Estimates for ideal, clean interfaces

Within ML-predicted r²SCAN+rVV10, a trigonal Sc2C(01-11)/fcc Ni(100) junction is found to have a work of separation (WoS) of 3.59 J/m².

Within ML-predicted r²SCAN+rVV10, an orthorhombic YCuS2(100)/cubic CdSe(100) junction is found to have a work of separation (WoS) of 0.97 J/m².

Within ML-predicted r²SCAN+rVV10, a hexagonal NbN(10-12)/L12 NbRh3(100) junction is found to have a work of separation (WoS) of 4.62 J/m².

a tetragonal Mo3B2(100)/hexagonal Mo2GaC(10-10) junction was studied in ML-predicted r²SCAN+rVV10, where its work of separation (WoS) equals 3.73 J/m².